Machine-learning estimates, not calculations

- cubic KZnF₃ (110) on cubic CaF₂ (110): ML-estimated r²SCAN+rVV10 work of separation 0.8 J/m²
- hexagonal Co (10-10) on body-centered tetragonal In (110): ML-estimated r²SCAN+rVV10 work of separation 2.4 J/m²
- MgO (110) (rock salt structure)–Cu₃Au (111) interface: ML-estimated r²SCAN+rVV10 (remark: this method failed a lab check: a work of adhesion's change between two substrates) work of separation 1.5 J/m²
- hexagonal AuSn (10-10) on cubic ScPt₃ (100): ML-estimated r²SCAN+rVV10 work of separation 2.6 J/m²
- I4/mcm Hf2Ge(112) on I4/mcm Mo5Si3(101): ML-estimated r²SCAN+rVV10 work of separation 4.3 J/m²
- cubic NbC (100) on CrB-type NiB (010): ML-estimated r²SCAN+rVV10 work of separation 2.3 J/m²
- C49 ZrSi₂ (010) on tetragonal ZnP₂ (001): ML-estimated r²SCAN+rVV10 (remark: this method failed a lab check: work of separation) work of separation 2 J/m²
- tetragonal Ti₂N (111) on trigonal SrMg₂Sb₂ (10-11): ML-estimated r²SCAN+rVV10 (remark: this method failed a lab check: work of separation) work of separation 1.5 J/m²
- P63/mmc Sr(10-10) on Fm-3m RbI(100): ML-estimated r²SCAN+rVV10 (remark: this method failed a lab check: work of separation) work of separation 0.2 J/m²
- antifluorite K₂S (110) on monoclinic BiVO₄ (010): ML-estimated r²SCAN+rVV10 work of separation 0.7 J/m²
- bcc Ra (110) on tetragonal LuPO₄ (100): ML-estimated r²SCAN+rVV10 (remark: this method failed a lab check: work of separation) work of separation 0.6 J/m²
- Cu(001) on MgF2(101) (rutile structure): ML-estimated r²SCAN+rVV10 (remark: this method failed a lab check: a work of adhesion's change between two substrates) work of separation 0.5 J/m²
- tetragonal Sn (110) on CdSb-type ZnAs (001): ML-estimated r²SCAN+rVV10 (remark: this method failed a lab check: work of separation) work of separation 0.9 J/m²
- η′-Cu₆Sn₅ (100) on cubic KZnF₃ (110): ML-estimated r²SCAN+rVV10 (remark: this method failed a lab check: work of separation) work of separation 0.5 J/m²
- hexagonal Hf₂S (10-10) on cubic Si (111): ML-estimated r²SCAN+rVV10 (remark: this method failed a lab check: work of separation) work of separation 2.3 J/m²
- TaN (11-20) (P-62m) on bct Pa (110): ML-estimated r²SCAN+rVV10 work of separation 4.4 J/m²